Properties predicted by machine learning for possibly hypothetical materials:

crystal  space group  functional  k-linear spin-splitting coefficient of the valence band [eV Å]
Ti3WN6  Cmc21  ML-r2SCAN + spin-orbit coupling  0.1295
AgGeAs  Pbca  ML-r2SCAN + spin-orbit coupling  0.0000
Ca₇GeN₆  Pbcn  ML-r2SCAN + spin-orbit coupling  0.0000
ordered Hg₀.₅Zn₀.₅Se  P4̄m2  ML-r2SCAN + spin-orbit coupling  0.1715
Ag₅AlCl₈  Cmmm  ML-r2SCAN + spin-orbit coupling  0.0000
Na₃Th(PO₄)(P₂O₇)  P1̄  ML-r2SCAN + spin-orbit coupling  0.0000
KIOF₄  P1  ML-r2SCAN + spin-orbit coupling  0.0885
KIn₅Se₈  C2/m  ML-r2SCAN + spin-orbit coupling  0.0000
P₁₀H₁₆Cl₂N₂Po₄  P1̄  ML-r2SCAN + spin-orbit coupling  0.0000
PtGeP  Pbca  ML-r2SCAN + spin-orbit coupling  0.0000
LuBi3O4F4  P1  ML-r2SCAN + spin-orbit coupling  0.1304
CaPdTeO₆  P3̄1c  ML-r2SCAN + spin-orbit coupling  0.0000
Al3BC3  P63/mmc  ML-r2SCAN + spin-orbit coupling  0.0000
ordered Na₀.₅Li₀.₅NbTe₂  P3̄m1  ML-r2SCAN + spin-orbit coupling  0.0000
Be3ZnCd4Se4S4  Cm  ML-r2SCAN + spin-orbit coupling  0.1112
O  Fddd  ML-r2SCAN + spin-orbit coupling  0.0000
Mg3In2S6  R3  ML-r2SCAN + spin-orbit coupling  0.0994
Na₂CaZn₁₀S₄O₂₈  C2/c  ML-r2SCAN + spin-orbit coupling  0.0000
Tl2TiF6  Fm-3m  ML-r2SCAN + spin-orbit coupling  0.0000
Ti2TaPd3Sb3  Cc  ML-r2SCAN + spin-orbit coupling  0.1213
Be₃Tl₄ZnO₁₀  P2₁  ML-r2SCAN + spin-orbit coupling  0.1185
LaTiNbO6  P-31c  ML-r2SCAN + spin-orbit coupling  0.0000
LiGa(CO3)2  R-3  ML-r2SCAN + spin-orbit coupling  0.0000
CsIrS₂  R3̄m  ML-r2SCAN + spin-orbit coupling  0.0000
Ca5Al2Sb6  Pbam  ML-r2SCAN + spin-orbit coupling  0.0000
CrMoH36C40  P21/c  ML-r2SCAN + spin-orbit coupling  0.0000
NaGa(CO₃)₂  R3̄  ML-r2SCAN + spin-orbit coupling  0.0000
CsNaS  P4/nmm  ML-r2SCAN + spin-orbit coupling  0.0000
C₈H₇O₂RbTe  P2₁/c  ML-r2SCAN + spin-orbit coupling  0.0000
AlSe2  P-1  ML-r2SCAN + spin-orbit coupling  0.0000
AgMg₂InSe₄  I4̄2m  ML-r2SCAN + spin-orbit coupling  0.1479
HBrO3  P21/c  ML-r2SCAN + spin-orbit coupling  0.0000